# Estimates from a network trained on simulations for real and hypothetical materials (not simulated directly)

Formula	Space group	Case	Functional	Remark	Result
C₁₃H₂₀O₃	P1̄	O self-interstitial (Oᵢ), growth conditions most conducive to defect formation	ML-r2SCAN with HSE06 band edges	further charges may be stable	formation energy ΔEf with the Fermi level at the center of the bandgap 1.63 eV
SrBe₂N₂	I4/mcm	F interstitial defect (Fᵢ), growth conditions most conducive to defect formation	ML-r2SCAN with HSE06 band edges	further charges may be stable	formation energy ΔEf with the Fermi level at the center of the bandgap 2.37 eV
CdGa₄As₄Se	R3m	Cd-site vacancy (V_Cd), growth conditions most conducive to defect formation	ML-r2SCAN+rVV10 with HSE06 band edges	further charges may be stable	formation energy ΔEf with the Fermi level at the center of the bandgap 0.93 eV
K2HgTeSe	P21/m	Se vacancy, in the growth that favours it most	ML-r2SCAN+rVV10 with HSE06 band edges	further charges may be stable	formation energy ΔEf with the Fermi level at the center of the bandgap 0.91 eV
In4As3P	P-43m	Nd on In's site	an ML model of the study of a defect (r2SCAN, against HSE06's band edges)	further charges may be stable	defect formation energy at mid-gap under the most favorable growth conditions 2.05 eV
AgCuZnSnSe₄	I4̄	Al substituting for Zn (Al_Zn), growth conditions most conducive to defect formation	ML-r2SCAN+rVV10 with HSE06 band edges	further charges may be stable	formation energy ΔEf with the Fermi level at the center of the bandgap 0.27 eV
Be₄WO₇	F4̄3m	Rh substituting for O (Rh_O), growth conditions most conducive to defect formation	ML-r2SCAN with HSE06 band edges	further charges may be stable	formation energy ΔEf with the Fermi level at the center of the bandgap 3.53 eV
magnesium tetraboride (MgB₄)	Pnma	Cd substituting for B (Cd_B), growth conditions most conducive to defect formation	ML-r2SCAN with HSE06 band edges	further charges may be stable	formation energy ΔEf with the Fermi level at the center of the bandgap 4.37 eV
AgHg2AlS4	I-42m	Li on Hg's site, in the growth that favours it most	ML-r2SCAN with HSE06 band edges	further charges may be stable	formation energy ΔEf with the Fermi level at the center of the bandgap 0.28 eV
C7H8S3	P212121	H on S's site, in the growth that favours it most	ML-r2SCAN with HSE06 band edges	further charges may be stable	formation energy ΔEf with the Fermi level at the center of the bandgap 1.30 eV
Y2Ge2O7	P21/c	Zr on Y's site	an ML model of the study of a defect (r2SCAN, against HSE06's band edges)	further charges may be stable	defect formation energy at mid-gap under the most favorable growth conditions -0.10 eV
strontium orthogermanate (Sr₂GeO₄)	P4₁22	O self-interstitial (Oᵢ), growth conditions most conducive to defect formation	ML-r2SCAN with HSE06 band edges	further charges may be stable	formation energy ΔEf with the Fermi level at the center of the bandgap 1.84 eV
Bi2W2O9	Pbcn	N on O's site, in the growth that favours it most	ML-r2SCAN with HSE06 band edges	further charges may be stable	formation energy ΔEf with the Fermi level at the center of the bandgap 2.85 eV
CuHg2InSe4	Cm	interstitial Na	an ML model of the study of a defect (r2SCAN+rVV10, against HSE06's band edges)	further charges may be stable	defect formation energy at mid-gap under the most favorable growth conditions 0.42 eV
plutonyl sulfate (PuO₂(SO₄))	C2/m	Li interstitial defect (Liᵢ)	an ML model of the study of a defect (r2SCAN, against HSE06's band edges)	further charges may be stable	defect formation energy at mid-gap under the most favorable growth conditions -0.16 eV
Hf₃ThO₈	P1̄	H interstitial defect (Hᵢ)	an ML model of the study of a defect (r2SCAN, against HSE06's band edges)	further charges may be stable	defect formation energy at mid-gap under the most favorable growth conditions 1.02 eV